Machine-learning estimates, not calculations

[estimated HSE06] zinc blende gallium(III) arsenide (space group F-43m, no. 216), Hf–K complex (Hf_Ga–K_i) (remark: shallow levels aren't counted): transition level (0/2+) above Ev = 1.27 eV
[estimated HSE06] wurtzite aluminum nitride, Se–Sn complex (Se_N–Sn_Al) (remark: shallow levels aren't counted): transition level (0/2+) above Ev = 3.58 eV
[ML-estimated HSE06] α-aluminum oxide (space group R-3c, no. 167), Be–Ca complex (Be_Al–Ca_Al) (remark: shallow levels aren't counted): double donor level (+/2+) above Ev = 0.28 eV
[ML-estimated HSE06] sinoite (disilicon dinitride oxide), N–S complex (N_O–S_O) (remark: shallow levels aren't counted): donor level (0/+) above Ev = 1.61 eV
[ML-HSE06] 2H-molybdenum disulphide, Cl–Si complex (Cl_S–Si_S) (remark: shallow levels aren't counted): acceptor level (−/0) above Ev = 0.77 eV
[surrogate HSE06] β-silicon nitride, Y–vacancy complex (Y_Si–Va_Si) (remark: shallow levels aren't counted): acceptor level (−/0) above Ev = 1.35 eV
[ML-estimated HSE06] c-boron nitride, Ge–Cr complex (Ge_B–Cr_i) (remark: shallow levels aren't counted): double donor level (+/2+) above Ev = 3.03 eV
[estimated HSE06] alpha-stannous oxide (space group P4/nmm, no. 129), Na–Te complex (Na_Sn–Te_O) (remark: shallow levels aren't counted): donor level (0/+) above Ev = 0.31 eV